Estimated by a model fitted to DFT

{"formula": "baddeleyite-type HfO₂", "case": "Mn-Al pair (Mnᵢ–Al(Hf))", "xc": "estimated HSE", "remark": "shallow levels aren't counted", "(+1/+2) CTL above the VBM [eV]": 2.36}
{"formula": "4H-SiC", "case": "defect pair of a Zn substitutional on Si and a vanadium substitutional on Si", "xc": "surrogate HSE", "E_bind for vanadium(Si)⁺¹ + Zn(Si)⁻² -> (vanadium(Si)–Zn(Si))⁻¹ (positive means attraction) [eV]": 1.3}